{"compound": "a-Y0.7Hf0.3O1.41N0.16 on a GaN substrate", "method": "ML-r2SCAN with hybrid band edges", "remark": "a learned potential made the glass; this method failed a lab check", "band offset CBM(Y0.7Hf0.3O1.41N0.16) − CBM(GaN) [eV]": 1.45}
{"compound": "P3121 Te(10-10) on Ia-3 Gd2O3(110)", "method": "ML-r2SCAN+rVV10 with HSE06 band edges", "remark": "4f levels left out", "band offset VBM(Te) − VBM(Gd2O3) [eV]": 2.29}
{"compound": "MnAl2SeS3", "space_group": "P1", "system": "(110) surface", "method": "ML-r2SCAN meta-GGA", "surface energy [J/m^2]": 0.66}
{"compound": "amorphous Ge20Si6Te28S46 (at.%)", "method": "an ML model of a learned potential", "mass per unit volume [g/cc]": 3.45}
{"compound": "GeSe2", "space_group": "I-42d, No. 122", "system": "P dopant on a Se site (P_Se), Δμ at the growth limit of lowest defect ΔH_f", "method": "ML-r2SCAN+rVV10 with HSE06 band edges", "remark": "further charges may be stable", "formation energy ΔE_f with the Fermi level at the center of the bandgap [eV]": 0.89}
{"compound": "amorphous (Al2O3)0.307(HfO2)0.366(TiO2)0.327", "method": "ML-r2SCAN+rVV10", "remark": "a learned potential made the glass", "Young modulus [GPa]": 147}
{"compound": "Pt(100)/single-layer Bi2Te3", "method": "ML-r2SCAN+rVV10", "work per unit area to rigidly separate the interface [J/m^2]": 2.55}
{"compound": "PdSn3–AlN(10-10) interface", "method": "ML-r2SCAN with HSE06 band edges", "remark": "this method failed a lab check", "n-type Schottky barrier [eV]": 2.71}
{"compound": "Y11Ni4Ga9", "space_group": "Cmmm", "method": "ML-r2SCAN meta-GGA", "incompressibility [GPa]": 77}
{"compound": "amorphous Mo63B37", "method": "ML-r2SCAN meta-GGA", "remark": "a learned potential made the glass", "formation energy E_f [eV per atom]": -0.07}
{"compound": "Hf7OsO16", "space_group": "Fm-3m, No. 225", "method": "ML-HSE06 hybrid DFT", "high-frequency dielectric constant": 4.81}
{"compound": "interface between crystalline TaC and a-Al2O3, with 2 O/nm² at the interface", "method": "ML-r2SCAN meta-GGA", "remark": "a learned potential made the glass; this method failed a lab check", "effective metal work function [eV]": 4.93}
{"compound": "LiGeSe2", "space_group": "Pbam", "system": "(120) surface", "method": "ML-r2SCAN+rVV10", "surface energy [J/m^2]": 0.34}
{"compound": "Fe3CrV4O16", "space_group": "C2", "system": "(100) surface", "method": "ML-RPBE", "E_ad of H using RPBE [eV]": -0.82}
{"compound": "Sr3In2P4", "space_group": "Pnnm, No. 58", "system": "Zn dopant on an In site (Zn_In)", "method": "ML-r2SCAN+rVV10 with HSE06 band edges", "remark": "further charges may be stable", "(0/-1) CTL above the VBM [eV]": 0.04}
{"compound": "Mg(10-10)/single-layer ZrSe2", "method": "ML-r2SCAN+rVV10 with HSE06 band edges", "remark": "this method failed a lab check", "n-type Schottky barrier [eV]": 0.21}
{"compound": "Li12Al3GeB8O24", "space_group": "Pnnm, No. 58", "method": "ML-HSE06 hybrid DFT", "predicted band gap E_g [eV]": 2.50}
{"compound": "KTaO3/SrZr0.5Hf0.5O3 heterojunction, strained to YScO3 (001)", "method": "an ML model of a dielectric-dependent hybrid + spin-orbit coupling", "remark": "this method failed a lab check", "band offset VBM(KTaO3) − VBM(SrZr0.5Hf0.5O3) [eV]": 0.21}
{"compound": "Sb2InTe4", "space_group": "R-3m, No. 166", "method": "ML-PBEsol + spin-orbit coupling", "bulk resistivity at room temperature [uOhm cm]": 119}
{"compound": "In0.8125Al0.125Ga0.0625Sb/Hg0.3125Cd0.6875Se heterojunction, strained to AlAs0.625Sb0.375 (001)", "method": "ML-HSE06 + spin-orbit coupling", "remark": "this method failed a lab check", "band offset CBM(Hg0.3125Cd0.6875Se) − CBM(In0.8125Al0.125Ga0.0625Sb) [eV]": -0.83}
{"compound": "amorphous Ni95Ta3Nb2 oxide", "method": "ML-r2SCAN meta-GGA", "remark": "a learned potential made the glass", "low-frequency dielectric constant": 13.2}
{"compound": "Al0.9375Ga0.0625P/Al0.3125Ga0.6875As0.625P0.375 heterojunction, strained to GaAs (001)", "method": "ML-HSE06 + spin-orbit coupling", "remark": "this method failed a lab check", "band offset VBM(Al0.9375Ga0.0625P) − VBM(Al0.3125Ga0.6875As0.625P0.375) [eV]": -0.58}
{"compound": "MgAs2O6", "space_group": "P-31m, No. 162", "method": "ML-r2SCAN, averaged at 300 K, over all directions", "⟨m_h*⟩ [mₑ]": 4.0}
{"compound": "SrLaYO4", "space_group": "Cmc21", "method": "ML-HSE06 hybrid DFT", "high-frequency dielectric constant": 3.73}